{"formula": "tetragonal Mg2Pd4Pt2Co", "sg": "I4/mmm", "xc": "ML-DFT (r2SCAN)", "width of hyperbolic range [eV]": 0.000}